formula	space group	case	functional	remark	transition level above valence band (+1/0) [eV]
Zn3Se2S	#9	gallium substitutional on zinc (Ga_{Zn})	ML-r2SCAN with HSE06 band edges	further charges may be stable	2.62
ZnGeAs2	I-42d	Ge vacancy	ML-r2SCAN with HSE06 band edges	further charges may be stable	0.11